Estimated by a model fitted to DFT

estimated r2SCAN+rVV10 run on film of PtSi (101) [Pnma] on NbB (111) [Cmcm] finished: work per unit area to separate the interface into two free surfaces = 3.62 J/m^2